Estimated by a model fitted to DFT

crystal & symmetry & case & functional & result \\
\hline
AlN (aluminum nitride) & - & $\mathrm{Al_{i}}$–$\mathrm{Mn_{i}}$ & surrogate hybrid DFT (HSE06) & pairing energy ($\mathrm{Al_{i}}^{3+}$ + $\mathrm{Mn_{i}}^{+}$ ⇌ ($\mathrm{Al_{i}}$-$\mathrm{Mn_{i}}$)$^{4+}$, positive if bound) -0.86 eV \\
ZrO2 & P42/nmc & Y migration by the interstitial mechanism, tetragonal, charge +3 & ML-predicted hybrid DFT (HSE06) & migration barrier 2.39 eV \\